Ba4SrC4N8F2 [P2_1/c]; ML-hybrid DFT (HSE06); magnetic moment 0.000 μB/atom
Sr2NbS6H3 [P-62m]; ML-DFT (r2SCAN); strongest infrared line's intensity 893 km/mol
PbIn2PaCl8 [P2/m]; ML-r2SCAN shifted to the HSE06 gap+SOC; efficiency of an ideal solar cell 0.5 μm thick by direct absorption 4.0 %
Au4BaK2 [Immm]; ML-DFT (r2SCAN); unscreened plasma energy of free electrons 3.32 eV
NbZnAu2Ba [I-4m2]; ML-DFT (r2SCAN); lowest plasmon 10.7 eV
Au2SbF8 [C2/m]; ML-r2SCAN+rVV10; zero point energy 49.2 meV/atom
film of Pt3Sn on Ga2AsP(001); ML-r2SCAN with HSE06 band edges (remark: this method failed a lab check); hole barrier 0.69 eV
Rb6ZnTe4Au [P1]; ML-r2SCAN+rVV10 shifted to the HSE06 gap; refractive index at long wavelengths 2.17